Estimated by a model fitted to DFT

formula, system, theory, migration barrier [eV]
Si, "interstitially diffusing Ag in the 0 charge state, diamond-cubic", ML-HSE06, 0.45